Predictions of a model fitted to DFT for materials that may not exist (not calculations):

At the ML-r²SCAN+U level, MnCrPO6 (P42nm) (at 300 K) shows a thermal diffusivity of the lattice of 10.9 mm²/s.